# A fitted model's guesses for known or invented materials (not simulated directly)

Calculations on the junction between CdS1−xTex (x = 0.375) and AlAs1−xSbx (x = 0.8125), (110) orientation, at the in-plane lattice constant of ZnTe with ML-HSE06 with spin–orbit coupling (remark: this method failed a lab check) yield an electron barrier from the first layer into the second of 1.04 eV.

Calculations on the junction between CdS and Al0.4375Ga0.5625As0.8125Sb0.1875, (001) orientation, at the in-plane lattice constant of GaAs with ML-HSE06 with spin–orbit coupling (remark: this method failed a lab check) yield an electron barrier from the first layer into the second of 1.03 eV.

With ML-HSE06 with spin–orbit coupling, we obtain for In0.375Ga0.625As0.0625Sb0.9375/InP on InP(001) (remark: this method failed a lab check) an electron barrier from the first layer into the second of -0.30 eV.

Calculations on In0.875Ga0.125As/In0.8125Al0.1875As on InAs(001) with ML-HSE06 with spin–orbit coupling (remark: this method failed a lab check) yield an electron barrier from the first layer into the second of 0.25 eV.

Calculations on the junction between Si1−xGex (x = 0.65625) and InxGa1−xAs (x = 0.0625), (001) orientation, at the in-plane lattice constant of GaAs with ML-HSE06 with spin–orbit coupling (remark: this method failed a lab check) yield an electron barrier from the first layer into the second of 0.01 eV.

With ML-HSE06 with spin–orbit coupling, we obtain for In0.125Ga0.875Sb/In0.1875Al0.5Ga0.3125P0.1875Sb0.8125 on InP(001) (remark: this method failed a lab check) an electron barrier from the first layer into the second of 0.14 eV.

Calculations on the junction between Si1−xGex (x = 0.5625) and Si1−xGex (x = 0.90625), (001) orientation, at the in-plane lattice constant of Si0.625Ge0.375 with ML-HSE06 with spin–orbit coupling (remark: this method failed a lab check) yield an electron barrier from the first layer into the second of 0.14 eV.

Calculations on the junction between GaSb and AlxGa1−xAs (x = 0.5625), (001) orientation, at the in-plane lattice constant of In0.625Al0.375As with ML-HSE06 with spin–orbit coupling (remark: this method failed a lab check) yield an electron barrier from the first layer into the second of -0.20 eV.

With ML-HSE06 with spin–orbit coupling, we obtain for Al0.25Ga0.75As0.9375P0.0625/AlP on GaAs(001) (remark: this method failed a lab check) an electron barrier from the first layer into the second of -0.55 eV.

Calculations on the junction between Al0.3125Ga0.6875As0.6875P0.3125 and Al0.4375Ga0.5625As0.75P0.25, (110) orientation, at the in-plane lattice constant of GaAs with ML-HSE06 with spin–orbit coupling (remark: this method failed a lab check) yield an electron barrier from the first layer into the second of -0.01 eV.

Calculations on In0.6875Al0.3125As/In0.3125Ga0.6875As on In0.375Ga0.625As(001) with ML-HSE06 with spin–orbit coupling (remark: this method failed a lab check) yield an electron barrier from the first layer into the second of -0.21 eV.

With ML-HSE06 with spin–orbit coupling, we obtain for CdTe/Zn0.0625Cd0.9375Se0.125Te0.875 on CdSe0.6875Te0.3125(110) (remark: this method failed a lab check) an electron barrier from the first layer into the second of -0.15 eV.